Estimates, from a fitted model

Table. ML-estimated band-gap energy [eV].
Sm0.6Ce0.4N, 1.07
CaY$_{7}$Mg$_{5}$Ta$_{3}$O$_{24}$, 4.84
Rb$_{1.54}$Ti$_{5.49}$Cu$_{2.51}$O$_{16}$, 1.92
LiLaZrS4 [Ama2], 2.24
HgH$_{4}$Br$_{3}$N, 3.11
Na$_{2}$CoS$_{2}$O$_{8}$, 4.05
TlIn(IO$_{3}$)$_{4}$, 3.98
NiV$_{0.6}$P$_{3.4}$O$_{11}$, 2.76
Eu$_{2}$GeAs$_{4}$Se$_{10}$, 1.34
Ga$_{4}$Sn$_{0.95}$Ge$_{0.05}$Se$_{7}$, 2.54
Zn$_{4}$P$_{2}$I$_{3}$, 2.51
Ga$_{0.2}$In$_{0.8}$As$_{0.76}$Sb$_{0.24}$ [F$\bar{4}$3m, #216], 0.35
FeBiC$_{3}$SBr$_{16}$, 2.29
Sr$_{2}$RhNbO$_{6}$, 1.94
CaCuPtS$_{4}$, 1.19
RbAl$_{3}$Se$_{5}$, 3.44
PdAl$_{2}$Se$_{4}$, 1.64
Ho(GaSe2)3, 2.14
SrNd2Ga2Te7, 0.84
Cs$_{0.8}$Rb$_{0.2}$Tl$_{0.84}$Cl$_{3}$ [Fm$\bar{3}$m, #225], 2.58
KLiO [P4/nmm, #129], 4.06
Ti$_{0.8}$Zr$_{0.2}$S$_{2}$, 0.76
CsSn0.4Ge0.6Br3, 2.08
PbGeSe$_{0.8}$Te$_{0.2}$O$_{6}$, 3.87